compound	symmetry	case	method	remark	result
Y2TaCu	Fm-3m, cubic	-	ML-r²SCAN	-	maximum on-site magnetic moment 1.0 μB
Mg5Zr	P-1, triclinic	-	ML-r²SCAN	-	interband imaginary permittivity ε″ at 0.75 eV 57
Fe2SBr2	C2/m, monoclinic	-	ML-r²SCAN	-	maximum on-site magnetic moment 3.4 μB
AlGa2SiB2As5	P1, triclinic	point defect V_{B}	ML-r²SCAN with HSE06 band edges	further charges may be stable	donor level (+/0) below E_c 1.1 eV